{"compound": "C₄OTi₅", "space_group": "#71", "system": "point defect v_O⁰, O-rich", "method": "ML-r2SCAN", "E_f [eV]": 5.12}